Machine-learning estimates, not calculations

Task: estimate the ML-predicted HSE result for the Sn_Si–Cl_i complex in 4H-SiC [P6_3mc].
Answer: binding energy of the complex for Sn_Si^0 + Cl_i^- ⇌ (Sn_Si–Cl_i)^- (isolated defects minus complex) 0.14 eV